Surrogate-model predictions for possibly hypothetical materials.

We ran ML-r2SCAN on Nb7Fe3Zn8 in P6/mmm and found that its resistivity times mean free path is 26 ×10⁻¹⁶ Ω m².
We ran ML-r2SCAN on RhRuZn in P21/c and found that its resistivity times mean free path is 14 ×10⁻¹⁶ Ω m².
We ran ML-r2SCAN on Yb2CuGe6 in Amm2 and found that its resistivity times mean free path is 18 ×10⁻¹⁶ Ω m².
When SrCuAl4 in Cmcm is calculated with ML-r2SCAN, the resistivity times mean free path is 18 ×10⁻¹⁶ Ω m².